# Machine-learning estimates for real and hypothetical materials

ML-r2SCAN gives monoclinic Co₆Zn₄TaHfLu₃ in Cm, #8 an incompressibility of 118 GPa.

ML-r2SCAN+U gives triclinic CaTiC₂O₆ in P1̄, #2 an incompressibility of 97 GPa.